Learned estimates of DFT results for materials that may not exist

ML-r2SCAN meta-GGA gives a (10-10) slab of hexagonal Ta3CoB5 in P-62c a surface energy of 3.12 J/m2.

ML-r2SCAN meta-GGA gives a (010) slab of monoclinic Tl4GeS4 in Cc a surface energy of 0.15 J/m2.

ML-r2SCAN meta-GGA predicts that the (10-2) surface of Sr2Ag2Zn in C2/m has a surface energy of 0.58 J/m2.

ML-r2SCAN meta-GGA predicts that a (115) slab of tetragonal LaCo in P4/nmm has a surface energy of 0.77 J/m2.

ML-r2SCAN meta-GGA predicts that a (10-14) slab of rhombohedral Hf2O(SO4)3 in R-3c has a surface energy of 0.62 J/m2.

ML-r2SCAN meta-GGA predicts that a (100) slab of monoclinic Mn2Pd6Cu in P2_1 has a surface energy of 1.66 J/m2.

ML-r2SCAN meta-GGA predicts that a (0001) slab of rhombohedral In2Hf3MgS8 in R-3m has a surface energy of 0.08 J/m2.

ML-r2SCAN meta-GGA gives a (100) slab of tetragonal Mn7Ni8Al5 in P4/mmm a surface energy of 2.00 J/m2.